Surrogate-model predictions

Calculations on a complex of calcium in place of one gallium atom and a zirconium atom occupying a gallium site in zinc-blende GaAs with ML-HSE06 yield a E_B (neutral) of 1.65 eV.
With surrogate HSE06, we obtain for interstitial manganese beside indium substituting for hafnium in monoclinic HfO2 a binding energy in the neutral charge state of 3.38 eV.
With ML-HSE06 hybrid DFT, we obtain for a pair made of the vanadium interstitial and rhenium at the silicon position in beta-silicon nitride a binding energy (positive if they attract) (Re_Si(-1) + vanadium_i(-1) → Re_Si–vanadium_i(-2)) of 2.15 eV.
With ML-HSE06, we obtain for a vacancy on the N sublattice and the Si-on-Ga substitution side by side in wurtzite GaN (P63mc) a defect-pair binding energy for Si_Ga(+1) + v_N(-1) → Si_Ga–v_N(0) of 0.29 eV.